Surrogate-model predictions

With ML-predicted HSE06, we obtain for Cd on Hf's site next to Sr on Hf's site in HfO2 (space group Pca21) a pairing energy (energy cost of separating the pair) for Cd_Hf^-2 + Sr_Hf^0 ⇌ (Cd_Hf-Sr_Hf)^-2 of 0.89 eV.

With ML-estimated HSE06, we obtain for a substitutional Na impurity at the Ga site next to a substitutional Se impurity at the As site in ZB GaAs a pairing energy (energy cost of separating the pair) for Na_Ga^-2 + Se_As^+1 ⇌ (Na_Ga-Se_As)^-1 of 1.08 eV.

With estimated HSE06, we obtain for a substitutional P impurity at the O site next to F in an interstitial position in alpha-quartz SiO2 a pairing energy (energy cost of separating the pair) for P_O^0 + F_i^-1 ⇌ (P_O-F_i)^-1 of 0.82 eV.

Calculations on F in an interstitial position next to F in an interstitial position in diamond (C) with estimated HSE06 yield a pairing energy (energy cost of separating the pair) for neutral pair from neutral constituents of 0.4 eV.

Calculations on a Li substitutional next to C in an interstitial position in diamond cubic Si (space group Fd-3m) with estimated HSE06 yield a pairing energy (energy cost of separating the pair) for Li_Si^0 + C_i^+1 ⇌ (Li_Si-C_i)^+1 of 2.36 eV.

With ML-predicted HSE06, we obtain for Sc on Ga's site next to interstitial Mn in zinc-blende GaP (space group F-43m) a pairing energy (energy cost of separating the pair) for neutral pair from neutral constituents of 0.28 eV.

Calculations on a substitutional Zn impurity at the Ti site next to a Ti vacancy in anatase (TiO2) with surrogate HSE06 yield a pairing energy (energy cost of separating the pair) for Zn_Ti^0 + V_Ti^0 ⇌ (Zn_Ti-V_Ti)^0 of 0.98 eV.

With estimated HSE06, we obtain for a substitutional La impurity at the Ga site next to a substitutional Mg impurity at the Ga site in wurtzite GaN (space group P6_3mc) a pairing energy (energy cost of separating the pair) for La_Ga^+1 + Mg_Ga^-1 ⇌ (La_Ga-Mg_Ga)^0 of 0.65 eV.

Calculations on a substitutional As impurity at the Al site next to Fe in an interstitial position in wurtzite AlN (space group P6_3mc) with ML-estimated HSE06 yield a pairing energy (energy cost of separating the pair) for As_Al^-1 + Fe_i^0 ⇌ (As_Al-Fe_i)^-1 of 1.37 eV.

With surrogate HSE06, we obtain for a substitutional Si impurity at the Al site next to a substitutional Zr impurity at the La site in rhombohedral LaAlO3 (space group R-3c) a pairing energy (energy cost of separating the pair) for Si_Al^+1 + Zr_La^0 ⇌ (Si_Al-Zr_La)^+1 of 0.07 eV.

With ML-predicted HSE06, we obtain for a substitutional Br impurity at the O site next to a substitutional Ti impurity at the Al site in sapphire (Al2O3) a pairing energy (energy cost of separating the pair) for neutral pair from neutral constituents of 2.66 eV.

Calculations on a substitutional Ga impurity at the Hf site next to a substitutional Re impurity at the Hf site in ordered Hf0.5Zr0.5O2 (space group Pc) (an ordered alloy) with surrogate HSE06 yield a pairing energy (energy cost of separating the pair) for Ga_Hf^-1 + Re_Hf^+2 ⇌ (Ga_Hf-Re_Hf)^+1 of 0.55 eV.